A fitted model's guesses for materials that may not exist (not calculations):

- AlP(110)/BaF2(111), fit 2: ML-r2SCAN+rVV10 with HSE06 band edges conduction offset (film less substrate) -1.42 eV
- Tm2O3(110)/ε-GaSe(0001), fit 2: ML-r2SCAN+rVV10 with HSE06 band edges (remark: 4f levels left out) conduction offset (film less substrate) 3.33 eV
- R-3 BaSnF6(10-10) on Fm-3m CaS(100): ML-r2SCAN+rVV10 with HSE06 band edges conduction offset (film less substrate) -1.10 eV
- SrF2(110)/Bi2Te3(0001): ML-r2SCAN+rVV10 with HSE06 band edges conduction offset (film less substrate) 5.38 eV